Estimated by a model fitted to DFT

1. wurtzite GaN, nearest-neighbour pair of Na substituting for Ga and the W-on-Ga substitution: ML-HSE06 (remark: shallow levels aren't counted) +1/0 level below the conduction band minimum 1.09 eV
2. α-Al2O3, Zr_Al-Li_i pair: estimated HSE06 (remark: shallow levels aren't counted) CBM-referenced depth of ε(0/-1) 0.85 eV
3. ZrSiO4 [I41/amd], P on Si's site next to W on Si's site: surrogate HSE06 (remark: shallow levels aren't counted) +2/+1 level below the conduction band minimum 2.56 eV
4. Hf0.5Zr0.5O2 in hafnia's polar orthorhombic form, with Hf and Zr in alternate (001) planes, lanthanum substituting for zirconium next to manganese in place of one zirconium atom: ML-HSE06 (remark: shallow levels aren't counted) depth of the -2/-3 level below the CBM 2.55 eV
5. CaF2 [Fm-3m], I on F's site next to Te on F's site: ML-estimated HSE06 (remark: shallow levels aren't counted) CBM-referenced depth of ε(+5/+3) 8.06 eV
6. monoclinic HfO2 [P21/c], Nb_Hf-Co_i complex: estimated HSE06 (remark: shallow levels aren't counted) +4/+3 level below the conduction band minimum 4.48 eV
7. Si, Na interstitial paired with the vanadium interstitial: ML-predicted hybrid DFT (HSE06) (remark: shallow levels aren't counted) transition level below conduction band (+2/+1) 0.57 eV
8. hexagonal lanthanum oxide [P-3m1, No. 164], Hf on the La site complexed with the vanadium interstitial: estimated HSE06 hybrid DFT (remark: shallow levels aren't counted) (−1/−2) charge transition level below the CBM 0.38 eV
9. orthorhombic Si2N2O, B_Si substitutional defect in the first coordination shell of one In atom in place of a host Si atom: ML-estimated HSE06 (remark: shallow levels aren't counted) charge transition level (0/-1) below the conduction band minimum 5.37 eV
10. bixbyite Y2O3, nearest-neighbour configuration of one C atom in place of a host O atom and one Fe atom in an interstitial position: ML-predicted HSE06 (remark: shallow levels aren't counted) CBM-referenced depth of ε(0/-1) 1.71 eV
11. C-type Sc2O3, N on the O site beside Mo in place of one Sc atom: ML-estimated HSE06 (remark: shallow levels aren't counted) +6/+5 level below the conduction band minimum 5.12 eV
12. w-AlN, Sn_Al-Zr_Al complex: surrogate HSE06 (remark: shallow levels aren't counted) 0/-1 thermodynamic level below the CBM 0.97 eV
13. diamond, complex of substitutional F on the C sublattice and Sn at a C site: ML-HSE06 (remark: shallow levels aren't counted) 0/-1 thermodynamic level below the CBM 2.34 eV
14. InGaZnO4 [P2/m], Ca at a Ga site next to substitutional Si on the Zn sublattice, an ordered alloy: ML-HSE06 (remark: shallow levels aren't counted) transition level below conduction band (+2/+1) 2.96 eV
15. α-quartz SiO2, complex of C in place of one Si atom and Li in place of one Si atom: estimated HSE06 (remark: shallow levels aren't counted) transition level below conduction band (-2/-3) 3.32 eV